A fitted model's guesses for known or invented materials:

Ga24.2La7.8Al5.6B5.6O40.9N15.9 glass was studied in ML-r2SCAN+rVV10 (remark: a learned potential made the glass), where its ρ equals 4.9 g/cm^3.
the Al2CN (116) surface in P-4m2 was studied in ML-r²SCAN, where its work function φ equals 4.2 eV.
N_S in Mg4CdS5 in I-4m2 was studied in ML-r2SCAN with HSE06 band edges (remark: further charges may be stable), where its charge-state transition level (1-/0) referenced to the VBM equals 1.1 eV.
Hf15Sn14Ge4.3O66.7 glass was studied in ML-r2SCAN+rVV10 (remark: a learned potential made the glass), where its Young modulus equals 128 GPa.